Surrogate-model predictions.

ML-HSE06 gives the magnesium tin sulfide Mg2SnS4 [#121] a formation energy per atom of -1.1 eV per atom.
an ML model of a dielectric-dependent hybrid+SOC predicts that CaSnO3/NaTaxSb1−xO3 (x = 0.5), coherently strained to (001)-oriented SrTiO3 (remark: this method failed a lab check) has an E_v(CaSnO3) - E_v(NaTa0.5Sb0.5O3) of -0.1 eV.
ML-r2SCAN predicts that Y2PtAlC [P4/mmm] has a plasma frequency of 4.3 eV.
ML-HSE06 gives Be2Si3CN4 [P-4m2] an estimated electronic band gap of 3.2 eV.
ML-HSE06 gives CsYAlIn2AsSe12 [#15] an estimated electronic band gap of 2.2 eV.
ML-r2SCAN gives V_Ge^{×} in Ge6Ir2Fe [#164] (at the Ge-rich extreme) a formation energy E_f of 0.8 eV.
ML-r2SCAN predicts that the (1 1 1) surface plane of intermetallic Y3CuZn2 [#65] has a workfunction of 3.2 eV.
ML-r2SCAN gives intermetallic Sc4NiCu2Zn [#166] a plasma frequency of 4.6 eV.